Estimates for ideal, clean interfaces

ThRh3(111) (Pm-3m)/Xe(111) (Fm-3m) interface by ML-predicted r²SCAN+rVV10 (remark: this method failed a lab check: work of separation) => work of separation 0.3 J/m²
Ta(100) (Im-3m)/BaGeF6(11-20) (R-3m) interface by ML-predicted r²SCAN+rVV10 (remark: this method failed a lab check: work of separation) => work of separation 1.04 J/m²
Ca2Sn(100) (Pnma)/Nd2O2Se(0001) (P-3m1) interface by ML-predicted r²SCAN+rVV10 => work of separation 0.86 J/m²
Tc(10-10) (P63/mmc)/TiGa3(101) (I4/mmm) interface by ML-predicted r²SCAN+rVV10 => work of separation 3.9 J/m²
I41/amd Sn(110) on P63/mmc Ti2GaC(0001) by ML-predicted r²SCAN+rVV10 => work of separation 3.36 J/m²
YSi2(10-10) (P6/mmm)/Rb2TeCl6(110) (Fm-3m) interface by ML-predicted r²SCAN+rVV10 (remark: this method failed a lab check: work of separation) => work of separation 0.24 J/m²
Pm-3n Mo3Ge(110) on I4/mmm Pt2Si(112) by ML-predicted r²SCAN+rVV10 => work of separation 4.23 J/m²
Pt3Te4(0001) (R-3m)/ScAl3(100) (Pm-3m) interface by ML-predicted r²SCAN+rVV10 => work of separation 1.19 J/m²
Mo5Ge3(110) (I4/mcm)/Ti3Ge(110) (I-4) interface by ML-predicted r²SCAN+rVV10 => work of separation 3.9 J/m²
Fe(100) (Im-3m)/SnO2(101) (P42/mnm) interface by ML-predicted r²SCAN+rVV10 (remark: this method failed a lab check: work of separation) => work of separation 2.61 J/m²
LuRh2(111) (Fd-3m)/LiTl(100) (Pm-3m) interface by ML-predicted r²SCAN+rVV10 => work of separation 2.37 J/m²
Y3Ge5(001) (Fdd2)/LaPd3(100) (Pm-3m) interface by ML-predicted r²SCAN+rVV10 => work of separation 3.83 J/m²
TiAl3(001) (I4/mmm)/BaSrTi2O6(110) (I4mm) [perovskite (100)] interface by ML-predicted r²SCAN+rVV10 (remark: this method failed a lab check: work of separation) => work of separation 2.64 J/m²
Y2C(0001) (R-3m)/TiGa3(001) (I4/mmm) interface by ML-predicted r²SCAN+rVV10 => work of separation 2.73 J/m²
BaS(100) (Fm-3m)/GaSb(100) (F-43m) interface by ML-predicted r²SCAN+rVV10 => work of separation 0.71 J/m²
ZrPtGe(001) (Pnma)/AuSn4(010) (Ccce) interface by ML-predicted r²SCAN+rVV10 => work of separation 2.16 J/m²